Machine-learning estimates, not calculations

estimated HSE06 run on 4H-SiC, As_C-Si_C complex (remark: shallow levels aren't counted) finished: +2/+1 level relative to the VBM = 0.18 eV
ML-predicted HSE06 run on wurtzite GaN (P63mc), complex of lutetium at a gallium site and an extra, interstitial gallium atom (remark: shallow levels aren't counted) finished: +3/+1 level relative to the VBM = 2.31 eV
ML-HSE06 run on monoclinic HfO2, C on O's site next to Ni on Hf's site (remark: shallow levels aren't counted) finished: thermodynamic 0/-1 level above the valence band = 3.73 eV
estimated HSE06 run on α-quartz SiO2, nearest-neighbor pair of interstitial O and an extra, interstitial N atom (remark: shallow levels aren't counted) finished: transition level above valence band (+1/0) = 2.28 eV